Machine-learning estimates, not calculations

When Ti₂C(111) on top of MoB(001) is calculated with surrogate r2SCAN+rVV10, the ideal work of separation (W_sep) is 5.4 J/m2.

When Sn(100) on YAlO3(001) (orthorhombic perovskite structure) is calculated with surrogate r2SCAN+rVV10 (remark: this method failed a lab check: a work of adhesion's change between two substrates), the separation work is 0.6 J/m2.

We ran surrogate r2SCAN+rVV10 on Hf₅Ge₃(101̄1) on top of ZrTe₃(001) and found that its ideal work of separation (W_sep) is 2 J/m2.

When P213 RuGe(100) on P-4m2 CdZnTe2(100) [zincblende (110)] is calculated with surrogate r2SCAN+rVV10, the ideal work of separation (W_sep) is 1 J/m2.

We ran surrogate r2SCAN+rVV10 on ZnP₂(001) on top of HgCdTe₂(100) [zincblende (110)] and found that its ideal work of separation (W_sep) is 0.4 J/m2.

We ran surrogate r2SCAN+rVV10 on Sn(101) on top of SrCaSi(101) (remark: this method failed a lab check: work of separation) and found that its ideal work of separation (W_sep) is 1.5 J/m2.

When LaGa₂(101̄1) on top of TbZn(110) is calculated with surrogate r2SCAN+rVV10, the ideal work of separation (W_sep) is 2 J/m2.

When Fd-3m LiGa(100) on I41/amd Zr9S2(001) is calculated with surrogate r2SCAN+rVV10, the ideal work of separation (W_sep) is 2.6 J/m2.

When SrPo(100) on top of cubic HfO₂(110) is calculated with surrogate r2SCAN+rVV10, the ideal work of separation (W_sep) is 0.7 J/m2.

We ran surrogate r2SCAN+rVV10 on Ta₂Se(001) on top of MgGeAs₂(110) (remark: this method failed a lab check: work of separation) and found that its ideal work of separation (W_sep) is 0.3 J/m2.

When a Ce(001)/O-ended PtCoO₂(0001) stack is calculated with surrogate r2SCAN+rVV10 (remark: this method has passed no lab check, and failed one on pairs that react), the separation work is 5.2 J/m2.

When Fm-3m ScSb(100) on P63/mmc Mg(10-10) is calculated with surrogate r2SCAN+rVV10, the ideal work of separation (W_sep) is 1 J/m2.

We ran surrogate r2SCAN+rVV10 on CoGa(110) on top of Ni₃Sn₄(201̄) and found that its ideal work of separation (W_sep) is 2.4 J/m2.

When Pd₂₀Te₇(112̄0) on top of NbAs(103) is calculated with surrogate r2SCAN+rVV10, the ideal work of separation (W_sep) is 2 J/m2.

We ran surrogate r2SCAN+rVV10 on Be(0001) on RuO2(110) (rutile structure) (remark: this method has passed no lab check, and failed one on pairs that react) and found that its separation work is 3.9 J/m2.

We ran surrogate r2SCAN+rVV10 on Bi₂O₂S(110) on top of GeSb₂Te₄(0001) and found that its ideal work of separation (W_sep) is 0.3 J/m2.

When IrGe(011) on top of Gd₃GaO₆(110) is calculated with surrogate r2SCAN+rVV10 (remark: this method failed a lab check: work of separation), the ideal work of separation (W_sep) is 1.4 J/m2.

When Ba₄Sb₂O(101) on top of RbAlF₄(100) is calculated with surrogate r2SCAN+rVV10, the ideal work of separation (W_sep) is 0.5 J/m2.

When R-3c Zr3O(10-11) on Im-3m Na(110) is calculated with surrogate r2SCAN+rVV10, the ideal work of separation (W_sep) is 1.1 J/m2.

We ran surrogate r2SCAN+rVV10 on an Ir(001)/CaSnO₃(001) stack (remark: this method failed a lab check: a work of adhesion's change between two substrates) and found that its separation work is 2.2 J/m2.

We ran surrogate r2SCAN+rVV10 on P-3m1 HfS2(0001) on P63/mmc K3Bi(0001) and found that its ideal work of separation (W_sep) is 0.6 J/m2.

We ran surrogate r2SCAN+rVV10 on Im-3m Ta(100) on Fm-3m NaI(110) (remark: this method failed a lab check: work of separation) and found that its ideal work of separation (W_sep) is 0.7 J/m2.

We ran surrogate r2SCAN+rVV10 on Te(101̄0) on top of Ba₃V₂O₈(011̄5) and found that its ideal work of separation (W_sep) is 0.3 J/m2.

When ZrSi₂(010) on top of Co₂MnAl(100) is calculated with surrogate r2SCAN+rVV10, the ideal work of separation (W_sep) is 4.1 J/m2.